| Crystal | Theory | Remark | Static dielectric constant |
|---|---|---|---|
| amorphous B0.38Si0.35Sn0.27O1.65N0.11 | ML-DFT (r2SCAN) | a learned potential made the glass | 6.5 |